A fitted model's guesses for real and hypothetical materials (not calculations):

With ML-HSE06, we obtain for Ba8 Cu1 Hg16 S32 Zn7 (C2) a predicted band gap of 1.03 eV.